According to ML-r2SCAN+rVV10, Ta(110)/LaGaO3(120) (orthorhombic perovskite type) (remark: this method failed a lab check) has a separation work of 2.55 J/m^2.
According to ML-r2SCAN, Pd2MnGa (Pmmn) has a predicted band gap of 0.00 eV.
At the ML-r2SCAN+rVV10 with HSE06 band edges level, R-3m Al4C3(0001) on F-43m GaAs(110) shows a valence band discontinuity ΔE_v (positive if higher in the film) of 0.06 eV.
At the ML-r2SCAN level, MgZr3NiPd2Zn2 (Amm2) shows an intraband plasma frequency of 3.28 eV.
At the ML-HSE06+SOC level, an AlGaP (Al fraction 0.1875)/InAlP (In fraction 0.9375) heterostructure, (001) orientation, at the in-plane lattice constant of GaAs (remark: this method failed a lab check) shows a valence band discontinuity ΔE_v (positive if higher in the first layer) of -0.05 eV.
According to ML-r2SCAN+rVV10 with HSE06 band edges, ZrS(001) deposited on Sr2Ta2O7(010) (remark: this method failed a lab check) has a φ_Bn of 0.10 eV.
According to an ML model of a dielectric-dependent hybrid+SOC, a Sr0.5Pb0.5Zr0.25Sn0.75O3/SrTiO3 heterostructure, (001) orientation, at the in-plane lattice constant of PbHfO3 (remark: this method failed a lab check) has a valence band discontinuity ΔE_v (positive if higher in the first layer) of 0.07 eV.
At the ML-r2SCAN level, amorphous GeTeSe (atomic ratio Ge:Te:Se = 25:10:65) (remark: a learned potential made the glass) shows a static k value of 9.1.
At the ML-r2SCAN level, Zr2Cu3Ge5 (Ibam) shows an intraband plasma frequency of 3.51 eV.
At the ML-r2SCAN+rVV10 with HSE06 band edges level, Nb(110) on BaO-ended BaSnO3(001) (cubic perovskite structure) shows a φ_Bn of -0.73 eV.
According to ML-r2SCAN+D3, amorphous GeSbSe (atomic ratio Ge:Sb:Se = 13:32:55) (remark: a learned potential made the glass) has a predicted E_gap (excl. tail states) of 1.43 eV.
At the ML-r2SCAN level, Ba3Ga9Fe2Co4 (C2/m) shows a predicted band gap of 0.00 eV.